Estimates, from a fitted model

# ML-estimated band gap [electron volts]; ML-estimated static dielectric constant; ML-estimated characteristic Debye temperature [kelvin]; ML-estimated bulk modulus [GPa]
CdSbS3 = 1.91, 34.4, 210, 34
Ga2SrSe4 = 2.93, 9.7, 223, 35
Cs0.8K1.2PdBr6 = 1.52, 7.5, 125, 13
HgCs2C3Cl16 = 3.78, 5.3, 127, 8
InSb0.42P0.58 = 0.58, 15.1, 244, 60
FeZn3AlO6 = 2.54, 12.5, 548, 180
CsYSiS4 = 3.76, 9.8, 224, 25
SrMgBiF = 0.99, 15.0, 250, 46